crystal  method  remark  n-SBH [eV]
single-layer SnS/TiC(100) interface  ML-r²SCAN+rVV10 with HSE06 band edges  this method failed a lab check  1.35
single-layer PtS2/Ga(010) interface  ML-r²SCAN+rVV10 with HSE06 band edges  this method failed a lab check  0.99
single-layer phosphorene/NiTe2 interface  ML-r²SCAN+rVV10 with HSE06 band edges  this method failed a lab check  0.72
single-layer WSe2/1T-TaSe2 interface  ML-r²SCAN+rVV10 with HSE06 band edges  this method failed a lab check  1.43
single-layer GaTe/TiC(100) interface  ML-r²SCAN+rVV10 with HSE06 band edges  this method failed a lab check  0.91
monolayer SnS on Ru(10-10)  ML-r²SCAN+rVV10 with HSE06 band edges  this method failed a lab check  0.50
single-layer ZrSe2/V(110) interface  ML-r²SCAN+rVV10 with HSE06 band edges  this method failed a lab check  0.38
single-layer ZrS3/Os(10-10) interface  ML-r²SCAN+rVV10 with HSE06 band edges  this method failed a lab check  0.19
single-layer GeSe/Cu(110) interface  ML-r²SCAN+rVV10 with HSE06 band edges  this method failed a lab check  0.86
single-layer SnS2/Ru(10-10) interface  ML-r²SCAN+rVV10 with HSE06 band edges  this method failed a lab check  0.83
single-layer MoTe2/TiS2 interface  ML-r²SCAN+rVV10 with HSE06 band edges  this method failed a lab check  1.42
monolayer MoSSe (S side down) on CoSi2(111)  ML-r²SCAN+rVV10 with HSE06 band edges  this method failed a lab check  0.77
monolayer arsenene on Cu3Au(111)  ML-r²SCAN+rVV10 with HSE06 band edges  this method failed a lab check  0.66
single-layer ZrNCl/V(110) interface  ML-r²SCAN+rVV10 with HSE06 band edges  this method failed a lab check  -0.18
monolayer PtSe2 on Re(0001)  ML-r²SCAN+rVV10 with HSE06 band edges  this method failed a lab check  1.05
monolayer WSSe (Se side down) on Os(10-10)  ML-r²SCAN+rVV10 with HSE06 band edges  this method failed a lab check  1.01